Machine-learning estimates, not calculations

At the ML-estimated HSE level, Sn replacing Al adjacent to an Al-site vacancy in wurtzite AlN [P6₃mc, No. 186] shows a binding energy Eb (> 0 is attractive) for Sn_Al[1+] + V_Al[3−] → (Sn_Al-V_Al)[2−] of 1.86 eV. At the estimated HSE level, Zr on Ga's site next to interstitial Co in β-Ga2O3 [C2/m] shows a binding energy Eb (> 0 is attractive) for Zr_Ga[1+] + Coᵢ[2+] → (Zr_Ga-Coᵢ)[3+] of -0.91 eV. At the surrogate HSE level, Ca replacing B adjacent to Se replacing N in h-BN [P6₃/mmc, No. 194] shows a binding energy Eb (> 0 is attractive) for Ca_B[1−] + Se_N[1+] → (Ca_B-Se_N)[0] of 1.88 eV. According to ML-predicted HSE, Ge replacing Al adjacent to interstitial Fe in corundum (Al₂O₃) has a binding energy Eb (> 0 is attractive) for Ge_Al[1+] + Feᵢ[0] → (Ge_Al-Feᵢ)[1+] of 0.42 eV. At the ML-HSE level, Cu replacing Si adjacent to S replacing O in α-quartz O₂Si [P3₂21, No. 154] shows a binding energy Eb (> 0 is attractive) for Cu_Si[2−] + S_O[0] → (Cu_Si-S_O)[2−] of 1.74 eV. According to ML-estimated HSE, Cd replacing Ga adjacent to interstitial F in CuAu-I ordered In₀.₅Ga₀.₅As [P-4m2, No. 115] (ordered alloy) has a binding energy Eb (> 0 is attractive) for EF = Ev + Eg/2 of -0.07 eV. At the ML-predicted HSE level, As on Ga's site next to Ta on Ga's site in zinc-blende GaAs [F-43m] shows a binding energy Eb (> 0 is attractive) for n-type limit, EF = Ec of 0.37 eV. According to ML-HSE, interstitial Cu next to interstitial Ga in wurtzite GaN [P63mc] has a binding energy Eb (> 0 is attractive) for Cuᵢ[1+] + Gaᵢ[1+] → (Cuᵢ-Gaᵢ)[2+] of 0.75 eV. According to surrogate HSE, N replacing O adjacent to interstitial Cr in hexagonal La₂O₃ has a binding energy Eb (> 0 is attractive) for N_O[1−] + Crᵢ[2−] → (N_O-Crᵢ)[3−] of 0.08 eV. At the ML-predicted HSE level, Ba replacing Zr adjacent to interstitial Na in ordered Hf₀.₅Zr₀.₅O₂ [Pc, No. 7] (ordered alloy) shows a binding energy Eb (> 0 is attractive) for Ba_Zr[2−] + Naᵢ[1−] → (Ba_Zr-Naᵢ)[3−] of 0.36 eV. At the ML-predicted HSE level, Be replacing Si adjacent to Ni replacing Si in zircon-type HfO₄Si shows a binding energy Eb (> 0 is attractive) for n-type limit, EF = Ec of -1.65 eV. According to estimated HSE, interstitial Li next to interstitial Mn in monoclinic HfO2 [P21/c] has a binding energy Eb (> 0 is attractive) for n-type limit, EF = Ec of 0.31 eV. According to ML-predicted HSE, Al on Si's site next to vanadium (V, which isn't a vacancy) on C's site in 3C-SiC [F-43m] has a binding energy Eb (> 0 is attractive) for p-type limit, EF = Ev of 1.29 eV. According to ML-estimated HSE, C on O's site next to Na on Si's site in Si2N2O [Cmc21] has a binding energy Eb (> 0 is attractive) for C_O[2−] + Na_Si[3−] → (C_O-Na_Si)[5−] of -3.04 eV. At the ML-predicted HSE level, interstitial Cu next to interstitial Li in CaF2 [Fm-3m] shows a binding energy Eb (> 0 is attractive) for neutral pair from neutral constituents of 2.47 eV. At the estimated HSE level, C replacing Zr adjacent to N replacing O in monoclinic O₂Zr [P2₁/c, No. 14] shows a binding energy Eb (> 0 is attractive) for C_Zr[0] + N_O[4+] → (C_Zr-N_O)[4+] of 3.08 eV. At the estimated HSE level, F replacing O adjacent to interstitial Cu in c-In₂O₃ shows a binding energy Eb (> 0 is attractive) for neutral pair from neutral constituents of -0.25 eV. According to ML-HSE, Ti replacing In adjacent to interstitial H in zinc-blende InP [F-43m, No. 216] has a binding energy Eb (> 0 is attractive) for p-type limit, EF = Ev of -0.16 eV. According to ML-estimated HSE, Be replacing Mg adjacent to La replacing Mg in rock-salt MgO has a binding energy Eb (> 0 is attractive) for Be_Mg[1+] + La_Mg[1+] → (Be_Mg-La_Mg)[2+] of 0.07 eV. According to ML-estimated HSE, Li replacing Ga adjacent to interstitial H in zinc-blende GaSb [F-43m, No. 216] has a binding energy Eb (> 0 is attractive) for Li_Ga[2−] + Hᵢ[1+] → (Li_Ga-Hᵢ)[1−] of 0.89 eV. According to estimated HSE, Sb on a lattice site adjacent to interstitial Be in diamond (C) has a binding energy Eb (> 0 is attractive) for p-type limit, EF = Ev of -1.1 eV. According to surrogate HSE, Y replacing Ti adjacent to interstitial Cr in anatase (O₂Ti) has a binding energy Eb (> 0 is attractive) for Y_Ti[1−] + Crᵢ[3+] → (Y_Ti-Crᵢ)[2+] of 0.39 eV. At the surrogate HSE level, Zr on Sc's site next to interstitial Cu in cubic Sc2O3 [Ia-3] shows a binding energy Eb (> 0 is attractive) for EF = Ev + Eg/2 of -0.12 eV. At the estimated HSE level, Re replacing W adjacent to interstitial Be in 2H-Se₂W [P6₃/mmc, No. 194] shows a binding energy Eb (> 0 is attractive) for Re_W[0] + Beᵢ[0] → (Re_W-Beᵢ)[0] of 0.46 eV. At the ML-predicted HSE level, K on a lattice site adjacent to P on a lattice site in diamond-cubic Ge shows a binding energy Eb (> 0 is attractive) for EF = Ev + Eg/2 of 1.31 eV. According to surrogate HSE, Fe replacing Zn adjacent to Si replacing Zn in wurtzite OZn [P6₃mc, No. 186] has a binding energy Eb (> 0 is attractive) for Fe_Zn[1+] + Si_Zn[2+] → (Fe_Zn-Si_Zn)[3+] of -0.9 eV. According to estimated HSE, B replacing Ga adjacent to K replacing In in GaInO₄Zn [P2/m, No. 10] (ordered alloy) has a binding energy Eb (> 0 is attractive) for B_Ga[0] + K_In[1−] → (B_Ga-K_In)[1−] of 0.81 eV. According to ML-HSE, Ta replacing Sn adjacent to Y replacing Sn in rutile O₂Sn [P4₂/mnm, No. 136] has a binding energy Eb (> 0 is attractive) for Ta_Sn[1+] + Y_Sn[0] → (Ta_Sn-Y_Sn)[1+] of 0.43 eV. According to ML-HSE, La on Mo's site next to P on S's site in 2H-MoS2 [P63/mmc] has a binding energy Eb (> 0 is attractive) for La_Mo[1+] + P_S[1−] + h⁺ → (La_Mo-P_S)[1+] of 1.16 eV. According to estimated HSE, Sr on Zr's site next to a vacancy of Si in ZrSiO4 [I41/amd] has a binding energy Eb (> 0 is attractive) for p-type limit, EF = Ev of 2.07 eV. According to surrogate HSE, interstitial Co adjacent to interstitial Fe in diamond cubic Si has a binding energy Eb (> 0 is attractive) for Coᵢ[1+] + Feᵢ[0] → (Coᵢ-Feᵢ)[1+] of 0.28 eV. At the surrogate HSE level, an arsenic divacancy in B3 AlAs shows a binding energy Eb (> 0 is attractive) for V_As[1−] + V_As[1+] → (V_As-V_As)[0] of 1.15 eV.